Machine-learning estimates, not calculations

Task: estimate the ML-estimated hybrid DFT (HSE06) result for the (Sc_Hf + Mn_Hf) complex in monoclinic HfO2 (remark: shallow levels aren't counted).
Answer: (2+/+) defect level above the top of the valence band 0.23 eV

Task: estimate the estimated hybrid DFT (HSE06) result for I on O's site next to N on O's site in alpha-quartz SiO2 (P3221) (remark: shallow levels aren't counted).
Answer: (+/0) defect level above the top of the valence band 2.86 eV

Task: estimate the estimated hybrid DFT (HSE06) result for the (V_Ga + Ca_Ga) complex in beta-Ga2O3 (C2/m) (remark: shallow levels aren't counted).
Answer: (0/−) defect level above the top of the valence band 1.88 eV

Task: estimate the ML-predicted hybrid DFT (HSE06) result for the (Fe_i + Zr_Ga) complex in monoclinic InGaZnO4 (P2/m) (long-range-ordered alloy) (remark: shallow levels aren't counted).
Answer: (4+/3+) defect level above the top of the valence band 0.34 eV

Q: What does surrogate hybrid DFT (HSE06) give for the (F_O + C_O) complex in theta-Al2O3 (remark: shallow levels aren't counted)?
A: The (3+/+) defect level above the top of the valence band is 1.75 eV.

Task: estimate the ML-estimated hybrid DFT (HSE06) result for the (Ta_Al + Ga_Al) complex in AlN (remark: shallow levels aren't counted).
Answer: (2+/+) defect level above the top of the valence band 3.56 eV

Q: What does ML-estimated hybrid DFT (HSE06) give for the (V_C + Ag_C) complex in zinc blende SiC (remark: shallow levels aren't counted)?
A: The (0/−) defect level above the top of the valence band is 1.47 eV.

Task: estimate the ML-estimated hybrid DFT (HSE06) result for the (O_i + Zr_Mo) complex in 2H-MoS2 (remark: shallow levels aren't counted).
Answer: (−/2−) defect level above the top of the valence band 0.33 eV